Surrogate-model predictions

- C2/m NbSb2(20-1) on I4/mmm SrGa4(101): estimated r²SCAN+rVV10 work of separation (WoS) 1.36 J/m²
- I41md NbAs(001) on P4/mmm PdHg(101): estimated r²SCAN+rVV10 work of separation (WoS) 3.07 J/m²
- ZnSiN2(100) on an YVO4(110) substrate: estimated r²SCAN+rVV10 work of separation (WoS) 1.33 J/m²
- UO3(100) on a Ba2ZnO3(001) substrate: estimated r²SCAN+rVV10 work of separation (WoS) 1.66 J/m²
- CuAu(101) on V-ended V3Si(111) (A15 structure): estimated r²SCAN+rVV10 (remark: this method has passed no lab check, and failed one on pairs that react) interfacial cleavage energy 3.49 J/m²
- Tl(10-11) on a Pt2Ge3(100) substrate: estimated r²SCAN+rVV10 work of separation (WoS) 1.79 J/m²
- TbMg(100) on a Nb5Se4(110) substrate: estimated r²SCAN+rVV10 work of separation (WoS) 2.14 J/m²
- ZrPtGe(101) on a HgCdO2(11-1) substrate: estimated r²SCAN+rVV10 (remark: this method failed a lab check: work of separation) work of separation (WoS) 2.82 J/m²
- ZrRh3(100) on a NdS2(100) substrate: estimated r²SCAN+rVV10 (remark: this method failed a lab check: work of separation) work of separation (WoS) 2.91 J/m²
- NiGe(001) on a NbTe2(10-1) substrate: estimated r²SCAN+rVV10 work of separation (WoS) 0.69 J/m²
- Ta2N(10-10) on an Ag(100) substrate: estimated r²SCAN+rVV10 work of separation (WoS) 2.41 J/m²
- LaOCl(001) on an AlNbO4(001) substrate: estimated r²SCAN+rVV10 work of separation (WoS) 0.31 J/m²